Source of all values: a machine-learned model estimating the named method's output, not calculations or measurements. Some random noise has been added.

Here the binding energy (neutral pair relative to its separate neutral parts, positive if bound) for a complex of the Nb_i defect and the Ag-on-Ge substitution at nearest-neighbour separation in SiGe is given by ML-predicted HSE06 as 2.0 eV.
The predicted incremental binding energy (separate cluster and interstitial minus the combined complex, all neutral) for one F atom in an interstitial position bound to a vacant site bordered by one Ga in substitutional positions in silicon, using ML-predicted HSE06, is 3.0 eV.
The short answer is that the ML-predicted HSE06 neutral-pair binding energy (positive when the pair is more stable than its separate neutral parts) for an interstitial N atom adjacent to Pt at an interstitial site in Ge (Fd-3m) is about 1.9 eV.
When the Be-on-Ge substitution as a nearest neighbour of Cu at an interstitial site in Ge is treated with ML-predicted HSE06, the complex binding energy (sum of the two neutral formation energies minus that of the neutral pair) is about 1.08 eV.
If you need the interstitial-to-cluster binding energy for N at an interstitial site trapped by a monovacancy with four In substituted in its first shell in Ge (remark: all defects neutral), ML-predicted HSE06 gives about 3.51 eV.
With ML-predicted HSE06, the pairing energy (isolated neutral defects minus neutral pair, positive if bound) for Mn at an interstitial site and the vanadium-on-Si substitution on neighbouring sites in SiGe, ordered as zinc blende (the real alloy is random) is 1.5 eV.
Result for a monovacancy with two In and two C substituted in its first shell in Si (remark: all defects neutral), ML-predicted HSE06 level, total cluster binding energy: 3.4 eV.
